Estimates from a network trained on simulations for real and hypothetical materials

At the ML model of the study of adsorption in HSE06 (starting from r2SCAN's structures) level, the (011̄8) face of rhombohedral KNaYb₂In₂Re₆O₂₈ (R3̄m) shows an E_ads of CO (HSE06) of -0.5 eV.

At the ML model of the study of adsorption in HSE06+D4 (starting from r2SCAN+rVV10's structures) level, the (103) face of tetragonal LuSc₆Cu₂Sb₂As₂ (I4̄m2) shows an O adsorption energy (HSE06+D4) of -3.2 eV.

According to an ML model of the study of adsorption in HSE06 (starting from r2SCAN's structures), the (100) surface of TaFe13Co12Si4 (I4mm) has an E_ads(Cl) from HSE06 of -1.9 eV.

At the ML model of the study of adsorption in HSE06+D4 (starting from r2SCAN's structures) level, the (421̄) face of monoclinic Fe₂WO₆ (C2/c) shows a H adsorption energy (HSE06+D4) of -0.8 eV.

At the ML model of the study of adsorption in HSE06+D4 (starting from r2SCAN's structures) level, the (100) face of monoclinic Sc₆In₂Se₃S (C2/m) shows a H adsorption energy (HSE06+D4) of -0.4 eV.

At the ML-BEEF-vdW, on RPBE's structures level, the (101̄1) face of trigonal La₂Mg₃Zr₃Ge₆Rh₈ (P3̄m1) shows a N adsorption energy (BEEF-vdW) of -0.9 eV.

At the ML model of the study of adsorption in HSE06 (starting from r2SCAN's structures) level, the (001) face of monoclinic K₈FeSb₇S₁₆ (C2) shows an E_ads(O) from HSE06 of 1.8 eV.

At the ML-RPBE level, the (101) surface of SmZnTa (Pnma) shows a DFT (RPBE) adsorption energy for O* of -2.6 eV.

According to ML-RPBE, the (0001) surface of DyZr3N2 (P-3m1) has a DFT (RPBE) adsorption energy for H* of -1.3 eV.

According to ML-RPBE, the (211) face of tetragonal Nb₄ClGa (P4/mcc) has a CO adsorption energy using the revised PBE functional of Hammer, Hansen and Nørskov of -2.3 eV.

According to an ML model of the study of adsorption in HSE06+D4 (starting from r2SCAN's structures), the (10-2) surface of K4Ca3Fe4Te7 (C2/c) has an energy of adsorption of HCOO from the D4-corrected HSE06 hybrid functional of -2.4 eV.

At the ML-RPBE level, the (101̄1) face of hexagonal Ti₄GaSiN₂ (P6̄m2) shows a DFT (RPBE) adsorption energy for O* of -2.2 eV.

According to ML-RPBE, the (010) face of orthorhombic ZrIr₂Sc₂ (Cmmm) has a DFT (RPBE) adsorption energy for H* of -0.7 eV.

According to an ML model of the study of adsorption in HSE06+D4 (starting from r2SCAN+rVV10's structures), the (011̄1) face of trigonal IrAl (P3̄m1) has an O adsorption energy (HSE06+D4) of -0.2 eV.

At the ML model of the study of adsorption in HSE06+D4 (starting from r2SCAN's structures) level, the (101) face of monoclinic Ta₄Nb₄Re (C2/m) shows an energy of adsorption of CO from the D4-corrected HSE06 hybrid functional of -3.3 eV.

According to ML-RPBE, the (112) face of tetragonal Y₂MgSb₄ (I4/mmm) has a DFT (RPBE) adsorption energy for N* of 0.3 eV.